Learned estimates of DFT results for known or invented materials (not calculations).

ML-r2SCAN meta-GGA predicts that YRhZn11 in Pmm2, No. 25 has a hyperbolic spectral bandwidth Δ(ħω) of 0.000 eV. ML-r2SCAN meta-GGA predicts that Sc4MgHfGa2 in R-3m, No. 166 has a hyperbolic spectral bandwidth Δ(ħω) of 0.000 eV. ML-r2SCAN meta-GGA predicts that Sc4As3Te in P2/c, No. 13 has a hyperbolic spectral bandwidth Δ(ħω) of 0.000 eV. ML-r2SCAN meta-GGA predicts that Sc4TiNb3N8 in P4/mmm has a hyperbolic spectral bandwidth Δ(ħω) of 0.002 eV. ML-r2SCAN meta-GGA gives CrIrCu3 in Cmcm, No. 63 a hyperbolic spectral bandwidth Δ(ħω) of 0.000 eV. ML-r2SCAN meta-GGA gives Nb12MoSc3 in Pmmm, No. 47 a hyperbolic spectral bandwidth Δ(ħω) of 0.000 eV. ML-r2SCAN meta-GGA predicts that Sc18In3Ni4Pd2 in Cmmm, No. 65 has a hyperbolic spectral bandwidth Δ(ħω) of 0.000 eV. ML-r2SCAN meta-GGA predicts that Sc2Pd5Ga5 in Pmmm, No. 47 has a hyperbolic spectral bandwidth Δ(ħω) of 0.000 eV. ML-r2SCAN meta-GGA gives Nb7Te6 in P-1, No. 2 a hyperbolic spectral bandwidth Δ(ħω) of 0.000 eV. ML-r2SCAN meta-GGA predicts that MgZnTa2 in Cmmm, No. 65 has a hyperbolic spectral bandwidth Δ(ħω) of 0.000 eV. ML-r2SCAN meta-GGA gives Y3PdIn2 in P4/mmm, No. 123 a hyperbolic spectral bandwidth Δ(ħω) of 0.000 eV. ML-r2SCAN meta-GGA predicts that Sc6Ru5In in Immm, No. 71 has a hyperbolic spectral bandwidth Δ(ħω) of 0.000 eV.